Estimates, from a fitted model

For each compound: ML-estimated bulk modulus [gigapascals]; ML-estimated highest phonon frequency [cm⁻¹]; ML-estimated enthalpy of formation [eV/at.]; ML-estimated shear modulus [GPa]; ML-estimated temperature of fusion [kelvin]
magnesium iron oxide (Mg₀.₃₇Fe₀.₆₃O), 156, 488, -2.07, 73, 1800
potassium scandium fluoride (K₃ScF₆), 35.7, 506, -3.58, 18, 1300
zirconium nickel arsenide (ZrNi₄As₂), 170, 293, -0.60, 67, 1600
lanthanum carbide (LaC₆) [No. 221], 143, 1585, -0.07, 100, 2300
Cs₂CeAs₂O₈, 37.5, 895, -2.30, 20, 1300
Si₃Al₄, 81, 426, -0.04, 44, 1000
lithium indium iridium oxide (Li₅In₃IrO₉), 104, 646, -1.85, 49, 1400
potassium lutetium oxide (KLuO₂), 91, 495, -3.08, 60, 2200
Zn₄Sb₂O₉, 160, 769, -1.77, 60, 1700
SiMo [No. 141], 224, 449, -0.41, 130, 2200
neodymium samarium yttrium oxide (Nd₂Sm₂Y₂O₉), 143, 610, -3.81, 65, 2400
yttrium lanthanum bromide (Y₀.₉₇La₀.₀₃Br₃) [No. 148], 14.4, 221, -2.19, 8, 1100
Ag₂Au₂Nd intermetallic, 97, 176, -0.45, 29, 1300
TaCuMn intermetallic, 177, 309, -0.05, 80, 1600
sodium nitride (NaN), 31.9, 1283, -0.09, 20, 730
LuCNi, 159, 812, -0.54, 70, 1900